Estimates for ideal, clean interfaces

Within estimated r²SCAN+rVV10, Cmcm Hf3AlN(001) on P63/mmc CuS(0001) is found to have a work of interfacial separation of 3.75 J m-2.
orthorhombic Fe$_{3}$Al$_{2}$Si$_{4}$(010) on top of cubic Bi$_{2}$Ru$_{2}$O$_{7}$(110) was studied in estimated r²SCAN+rVV10, where its work of interfacial separation equals 3.91 J m-2.
orthorhombic Ta$_{3}$S$_{2}$(010) on top of cubic NbRh$_{3}$(110) was studied in estimated r²SCAN+rVV10, where its work of interfacial separation equals 1.9 J m-2.
Within estimated r²SCAN+rVV10, tetragonal TaRu(111) on top of cubic NiSi$_{2}$(110) is found to have a work of interfacial separation of 4 J m-2.
Fm-3m ErAs(100) on Pm-3m RuAl(110) was studied in estimated r²SCAN+rVV10, where its work of interfacial separation equals 2.42 J m-2.
Within estimated r²SCAN+rVV10, Fd-3m ScNi2(111) on I4/mmm Pa(110) is found to have a work of interfacial separation of 4.42 J m-2.
Within estimated r²SCAN+rVV10, cubic Ca$_{3}$BiN(100) on top of orthorhombic GeAsSe(001) is found to have a work of interfacial separation of 0.86 J m-2.
Within estimated r²SCAN+rVV10, orthorhombic ZrO$_{2}$(110) on top of cubic In$_{2}$O$_{3}$(110) is found to have a work of interfacial separation of 2.98 J m-2.